Note: every value here is a machine-learned estimate of the named method's result; none was calculated or measured. Some random noise has been added.

In the case of the 1NN complex of W at a site normally held by Ga with a single Ta interstitial in Ga2O3 (remark: all defects neutral), the pairwise binding energy from estimated HSE06 is -0.8 eV.
The table lists the estimated HSE06 pair binding energy (neutral charge states, negative if unbound) for the nearest-neighbour pair of a single Sr atom replacing Ga and interstitial Cr in InGaAs2 (P-4m2) as 1.3 eV.
Note on Y2O3 with the Zn_i defect sitting right next to the O_i defect: complex binding energy (sum of the two neutral formation energies minus that of the neutral pair) with estimated HSE06 is 4.9 eV.
For W at a site normally held by Ga next to Al substituting for Ga in GaAs (F-43m), the complex binding energy (sum of the two neutral formation energies minus that of the neutral pair) expected from estimated HSE06 is 0.13 eV.
For Si on the Ga sublattice and substitutional Bi on the O site in adjacent positions in the crystalline InGaZnO4, with Ga and Zn ordered in rows lattice, the neutral binding energy (referenced to the two isolated neutral defects, positive if pairing is favoured) at the estimated HSE06 level of theory is 0.15 eV.
In this work, the pair dissociation energy (energy needed to split the neutral pair into isolated neutral defects) for interstitial Fe adjacent to Ni on the Ga sublattice in zinc-blende GaSb at the estimated HSE06 level is about 1.7 eV.
Note on one Ta atom adsorbed on the sheet paired with the Ge-on-Te substitution at nearest-neighbour distance in monolayer MoTe2: binding energy (energy released when two neutral defects form a neutral pair) with estimated HSE06 is 0.44 eV.
The neutral-pair binding energy obtained with estimated HSE06 for one C atom in place of a host O atom and an interstitial Zn atom in adjacent positions in the rutile SnO2 lattice is 1.9 eV.
The defect binding energy (pair and separate parts all uncharged, positive means bound) that estimated HSE06 assigns to Pt substituting for Ce and one Hf atom in an interstitial position on neighbouring sites in fluorite CeO2 is 4.7 eV.
The value we adopt for the estimated HSE06 pair dissociation energy (energy needed to split the neutral pair into isolated neutral defects) of Au occupying one Al site immediately neighbouring an interstitial Fe atom in α-Al2O3 is 5.8 eV.
If estimated HSE06 is used for θ-Al2O3 with the Cu_i defect sitting right next to Si substituting for O, the resulting complex binding energy (sum of the two neutral formation energies minus that of the neutral pair) is 3.2 eV.
Using estimated HSE06, we find that the binding energy (neutral pair relative to its separate neutral parts, positive if bound) for the Mn interstitial and Ge occupying one B site in adjacent positions in the zinc-blende BAs lattice is about 0.46 eV.
For the defect-defect binding energy for the Ta_i defect immediately neighbouring the Pt interstitial in CaF2 (remark: all defects neutral), the estimated HSE06 value is 2.77 eV.
The defect-defect binding energy for Ta at an interstitial site captured by the Ce monovacancy in fluorite CeO2 (remark: all defects neutral), according to estimated HSE06, is 8.7 eV.
Evaluating the pair stabilization energy (energy saved by combining two neutral defects into a neutral complex) for InP (F-43m) with a single Bi atom replacing P sitting right next to Mo at a site normally held by In with estimated HSE06 gives 0.34 eV.
Note that the estimated HSE06 neutral-state binding energy for a defect pair in La2O3 (P-3m1) with an interstitial Hf atom next to interstitial Mn is 0.8 eV.
